Task: estimate the ML-r²SCAN result for a Rh3Au/amorphous ZrO2 stack, with 2 O/nm² at the interface (remark: a learned potential made the glass; this method failed a lab check).
Answer: EWF 5.15 eV

Task: estimate the ML-r²SCAN result for a largely disordered SrZr/amorphous ZrO2 stack (remark: a learned potential made the glass; this method failed a lab check).
Answer: EWF 3.52 eV